Neural-network predictions

melt-quenched amorphous 47ZrO2–30HfO2–23TiO2 (mol%) was studied in ML-r2SCAN+rVV10 (remark: a learned potential made the glass), where its formation energy equals -3.6 eV per atom.

Within ML-r2SCAN with HSE06 band edges, CoSi/CdS(10-10) (remark: this method failed a lab check) is found to have a ΦBn of 0.3 eV.

Within ML-HSE, AlCaN (space group P4/nmm) is found to have a predicted bandgap energy of 0.0 eV.

An isolated Rh impurity in hafnium (space group P6_3/mmc) was studied in ML-r²SCAN, where its heat of solution with respect to the pure elemental solute equals -0.2 eV.

Within ML-r²SCAN, the (010) surface plane of Ge4Hg3Rh7V21 (space group P1) is found to have an E_surf of 1.7 J/m^2.

Within ML-GGA-PBEsol, N3SnY4 (space group P6_3/mmc) is found to have a predicted bandgap energy of 0.0 eV.

Er2H5Rh (space group I4mm) was studied in ML-HSE (remark: 4f levels left out), where its predicted bandgap energy equals 0.1 eV.

Within ML-r2SCAN+rVV10 with HSE06 band edges, P4/nmm BaZrN2(001) on F-43m ZnSe(110) is found to have a VBO (film − the substrate) of 2.1 eV.

Within ML-r2SCAN+rVV10 with HSE06 band edges, a Se-for-S substitution in antimony sulfide (space group Pnma) (in the growth that favours it most) (remark: further charges may be stable) is found to have a midgap formation energy of 0.0 eV.

H6Li4Ru (space group R-3c) was studied in ML-r²SCAN, where its r2SCAN-BTE orientationally averaged lattice thermal conductivity at 300 K in the isotopically pure limit equals 3 W/(m K).

Within ML-r²SCAN, O in the Mo matrix (T = 750 K) is found to have a grain-boundary segregation free energy ΔG_seg of -2.7 eV.

BNi2ScSi6Y3 (space group R-3) was studied in ML-r2SCAN, from the Fermi surface, where its direction-averaged plasma frequency equals 2.8 eV.